Learned estimates of DFT results for known or invented materials:

crystal; theory; remark; density [g/cm³]
non-crystalline Co₆₂Ta₁₂B₂₆; ML-DFT (r2SCAN); a learned potential made the glass; 10.0